Machine-learning estimates, not calculations

surrogate HSE06 run on 4H-SiC, Co_i-F_i complex finished: binding energy (positive if they attract) (Co_i(+2) + F_i(-1) → Co_i–F_i(+1)) = 1.53 eV